Estimated by a model fitted to DFT

1. Ru [P63/mmc], Hf migration by the vacancy mechanism, hcp, on Ru's site, paired with a vacancy of Ru: ML-r2SCAN migration barrier 2.54 eV